These calculated values have been blurred a little, so none is exact

* polar orthorhombic hafnia, Sn interstitial migration, neutral: approximate r2SCAN ΔEm ([1 0 0] direction) 0.96 eV
* hexagonal lanthana, Ar interstitial migration, neutral: approximate HSE06 migration barrier within the (0 0 1) plane 0.3 eV